Estimated by a model fitted to DFT

estimated HSE06 predicts that the Ge-on-Be substitution and As substituting for O side by side in wurtzite BeO (remark: shallow levels aren't counted) has a (+1/-1) level measured from the valence band maximum of 6.07 eV.
surrogate HSE06 gives the K_W-O_Se pair in 2H-WSe2 in P63/mmc (remark: shallow levels aren't counted) a -2/-3 level relative to the VBM of 1.16 eV.
surrogate HSE06 gives the 1NN complex of In occupying one Ga site with Re at a site normally held by Ga in zinc-blende GaP in F-43m (remark: shallow levels aren't counted) a thermodynamic 0/-1 level above the valence band of 1.9 eV.
ML-HSE06 predicts that the Ni_Sn-F_i pair in rutile SnO2 in P42/mnm (remark: shallow levels aren't counted) has a transition level above valence band (0/-1) of 1.13 eV.